Estimates, from a fitted model

ML-estimated band gap [eV]:
SrTeMo$_2$O$_9$ = 3.1
Na2In2SnS6 = 2.6
TiSe$_{1.98}$S$_{0.02}$ = 0.08
Cs2AgBiF6 = 3.6
Y$_{2.98}$Nd$_{0.02}$Ga$_5$O$_{12}$ = 5.0
Pr$_{0.96}$Nd$_{0.04}$RhO$_3$ = 1.4
NaCo(SO4)2 = 2.8
Rb$_2$SnBr$_{4.84}$I$_{1.16}$ = 2.2
orthorhombic NiGeN$_2$ (Pna2$_1$) = 2.1
Gd2FeMoO6 = 0.69
LiYMo$_2$O$_6$ = 1.2
Yb$_{0.33}$Sc$_{0.67}$NbO$_4$ = 4.4
KCe2AgSe4 = 1.6
AlAs2NO5 = 4.4
Sr$_8$Al$_2$IrO$_{14}$ = 1.2
RbNa$_2$NdO$_3$ = 4.2
Cs2KAs7 = 1.5
K2Zr3PdN6 = 1.3
Cd12Ge17B8O56.26S1.74 = 4.2
ScMoN$_3$ = 1.5
Rb3NbP4Pd6S20 = 1.9
RbP$_{0.9}$V$_{0.1}$H$_2$O$_4$ = 3.9
Hf$_{0.01}$BiI$_{2.99}$ = 1.8
Rb2Nd2Pb3O10 = 2.1
Cs$_2$AgBi$_{0.94}$Sb$_{0.06}$Br$_6$ = 2.1
TlB0.9Al0.1C4N4 = 5.1
Al2FeSe4 = 1.9
SeFe(BO$_3$)$_2$ = 2.8
Sr$_3$Zn$_2$Fe$_2$O$_5$Se$_2$ = 1.7
MnC2S2O2 = 3.4
Cs$_2$SnI$_{5.74}$Cl$_{0.26}$ = 1.3
BaSm$_2$MgO$_6$ = 4.4